Within ML-r²SCAN with spin–orbit coupling, In₂Cd₂O₅ [P6₃/mmc] is found to have a r2SCAN gap with the coupling of 0.77 eV.